Note: every value here is a machine-learned estimate of the named method's result; none was calculated or measured. Some random noise has been added.

The table lists the surrogate r2SCAN+rVV10 relaxed separation energy per unit area for Ag(001)/Ta-ended Ta2AlC(0001) (211 MAX structure) with 14.3 atoms/nm² of H between film and substrate (remark: this method has passed no lab check, and failed one on pairs that react) as 1.51 J/m2.
Within surrogate HSE06, the complex binding energy (sum of the two neutral formation energies minus that of the neutral pair) for the first-neighbour pair formed by the N interstitial and a substitutional C atom in Si comes to about 0.35 eV.
Method: surrogate r2SCAN; property: bulk-to-interface segregation energy; structure: an interstitial O atom in the interfacial region of YGe/Si(110) (remark: an idealized interface); value: -1.7 eV.
Here the work of separation for CuAu(101) bonded to Ta2Si(112) (CuAl2 structure) with 8.6e14 atoms/cm² of B in between (remark: this method has passed no lab check, and failed one on pairs that react) is given by surrogate r2SCAN+rVV10 as 2.6 J/m2.
According to surrogate HSE06, the pairing energy (isolated neutral defects minus neutral pair, positive if bound) for Ga occupying one Ge site adjacent to one Zr atom in place of a host Ge atom in Ge (Fd-3m) equals 0.1 eV.
When the interface between Pt3Sn(111) and rhombohedral trifluoride-type AlF3(01-12) containing Cl impurities at 3.5e14 cm⁻² (remark: not checked against measurements) is treated with surrogate r2SCAN, the work of separation (relaxed separated slabs minus the joined interface, per unit area, with the impurity on its preferred side) is 0.5 J/m².
If you need the relaxed work of separation for Co(0001) deposited over an amount of F equivalent to 1/3 ML on BaO(001) (rock salt structure) (remark: this method failed a lab check: a work of adhesion's change between two substrates), surrogate r2SCAN+rVV10 gives 1.42 J/m².
When the Hf/Ge(110) interface with a single Bi atom replacing Ge (remark: an idealized interface) is treated with surrogate r2SCAN, the interfacial segregation energy is -0.78 eV.
The surrogate HSE06 functional places the neutral-pair binding energy (positive when the pair is more stable than its separate neutral parts) for the nearest-neighbour pair of one Na atom in place of a host Al atom and the Cl_i defect in AlN at 3.4 eV.
At the surrogate HSE06 level, the sequential binding energy (energy with which the preformed neutral cluster holds one further neutral interstitial) for the defect in Si (Fd-3m) made by adding an interstitial F atom to a vacant site bordered by two Bi in substitutional positions is about 2.4 eV.
In surrogate HSE06, the neutral complex binding energy associated with GeO2 (P42/mnm) with Sc on the Ge sublattice sitting right next to the Ni_Ge substitutional defect is 0.32 eV.
